Estimates for ideal, clean interfaces

We ran surrogate r2SCAN+rVV10 on the trigonal SnSe₂(0001)/rhombohedral RbTbS₂(10-14) interface and found that its work of interfacial separation is 0.3 J/m2. When P63/mmc Os(0001) on P63/mcm Ti5Si3(10-10) is calculated with surrogate r2SCAN+rVV10, the work of interfacial separation is 5.6 J/m2. When P21/m Nb2Se3(10-1) on C2/m Pt3Si(110) is calculated with surrogate r2SCAN+rVV10, the work of interfacial separation is 1.1 J/m2. We ran surrogate r2SCAN+rVV10 on the monoclinic Nb₂Se₃(10-1)/β-W(110) interface and found that its work of interfacial separation is 2.2 J/m2. We ran surrogate r2SCAN+rVV10 on the hexagonal Re(10-11)/hexagonal Ta₂AlC(0001) interface and found that its work of interfacial separation is 6.4 J/m2. When the tetragonal FeNi(100)/fluorite-type PrH₂(110) interface is calculated with surrogate r2SCAN+rVV10, the work of interfacial separation is 2.4 J/m2. We ran surrogate r2SCAN+rVV10 on Cu3Au(111) on MgO(110) (rock salt structure) (remark: this method failed a lab check: a work of adhesion's change between two substrates) and found that its work of separation (WoS) is 1.5 J/m2. When the zinc-blende BeTe(100)/tetragonal CaHCl(001) interface is calculated with surrogate r2SCAN+rVV10, the work of interfacial separation is 0.4 J/m2. We ran surrogate r2SCAN+rVV10 on Pmmn RuB2(001) on Pbca ZnAs(100) (remark: this method failed a lab check: work of separation) and found that its work of interfacial separation is 2.4 J/m2. We ran surrogate r2SCAN+rVV10 on the hexagonal TaS₂(0001)/tetragonal Ba₂ZnN₂(110) interface (remark: this method failed a lab check: work of separation) and found that its work of interfacial separation is 1 J/m2. When the monoclinic Nb₂Se(001)/cubic SrF₂(111) interface is calculated with surrogate r2SCAN+rVV10 (remark: this method failed a lab check: work of separation), the work of interfacial separation is 0.6 J/m2. When the cubic YSe(100)/orthorhombic SrZrO₃(010) interface is calculated with surrogate r2SCAN+rVV10 (remark: this method failed a lab check: work of separation), the work of interfacial separation is 1.4 J/m2. We ran surrogate r2SCAN+rVV10 on the orthorhombic Fe₃Al₂Si₄(010)/tetragonal SrMoO₄(101) interface (remark: this method failed a lab check: work of separation) and found that its work of interfacial separation is 1.1 J/m2. We ran surrogate r2SCAN+rVV10 on the orthorhombic antiperovskite Sr₃SiO(010)/pyrochlore Gd₂Ti₂O₇(100) interface and found that its work of interfacial separation is 2 J/m2. When the Ir(001)/PbF₂(110) interface is calculated with surrogate r2SCAN+rVV10 (remark: this method failed a lab check: a work of adhesion's change between two substrates), the work of separation (WoS) is 0.8 J/m2. We ran surrogate r2SCAN+rVV10 on the fcc Cu(100)/tetragonal TaAs(101) interface and found that its work of interfacial separation is 2.8 J/m2. We ran surrogate r2SCAN+rVV10 on Cmcm ZrSi2(010) on P4/mmm TiAlN2(001) [rock salt (100)] and found that its work of interfacial separation is 2.7 J/m2. We ran surrogate r2SCAN+rVV10 on the trigonal Sc₂C(0001)/orthorhombic YGe(010) interface and found that its work of interfacial separation is 2.6 J/m2. We ran surrogate r2SCAN+rVV10 on the Cu3Au-type PaIr₃(111)/hexagonal Ta₃AlC₂(0001) interface and found that its work of interfacial separation is 5.1 J/m2. When the RuAl(110)/Sc-terminated ScB₂(11−21) interface is calculated with surrogate r2SCAN+rVV10 (remark: this method has passed no lab check, and failed one on pairs that react), the work of separation (WoS) is 2.8 J/m2. We ran surrogate r2SCAN+rVV10 on the fcc Al(110)/orthorhombic Bi₂S₃(100) interface (remark: this method failed a lab check: work of separation) and found that its work of interfacial separation is 0.7 J/m2. When the cubic SrMg(100)/orthorhombic SrCaGe(001) interface is calculated with surrogate r2SCAN+rVV10 (remark: this method failed a lab check: work of separation), the work of interfacial separation is 1.1 J/m2. When the cubic ThN(100)/tetragonal MoO₂(001) interface is calculated with surrogate r2SCAN+rVV10, the work of interfacial separation is 3.6 J/m2. We ran surrogate r2SCAN+rVV10 on the orthorhombic Ag₃Sn(021)/bcc W(110) interface and found that its work of interfacial separation is 3.1 J/m2.